# ML estimates for real and hypothetical materials

With ML-r²SCAN, we obtain for CaAsP6Pt3 in P-1 a cohesive energy with spin-orbit coupling of 4.48 eV/atom. Calculations on Cs2K5SrYbAgSb4 in R3m, #160 with ML-r2SCAN+rVV10 yield a cohesive energy with spin-orbit coupling of 2.46 eV/atom.